Values estimated by a neural network for real and hypothetical materials (not simulated directly)

According to ML-r²SCAN+rVV10 shifted to the HSE06 gap, Li2HfBrCl5 [I4mm] has an ordinary index n_o at 589 nm (E ⊥ c) of 1.85.